Machine-learning estimates, not calculations

c-silicon, aluminum–magnesium complex (AlSi–MgSi) by estimated HSE → pair binding energy (positive = bound) for Al_Si^- + Mg_Si^+ → (Al_Si–Mg_Si)^0 1.24 eV
hexagonal boron nitride, chlorine–lithium complex (Cl_N–Li_i) by ML-predicted HSE → pair binding energy (positive = bound) for neutral pair from neutral constituents 1.94 eV
w-aluminum nitride, arsenic–zinc complex (AsN–ZnAl) by ML-estimated HSE → pair binding energy (positive = bound) for As_N^+ + Zn_Al^0 → (As_N–Zn_Al)^+ 1.8 eV
zinc-blende indium phosphide (F-43m, No. 216), silver–carbon complex (AgIn–CP) by ML-predicted HSE → pair binding energy (positive = bound) for Ag_In^2- + C_P^- → (Ag_In–C_P)^3- -0.85 eV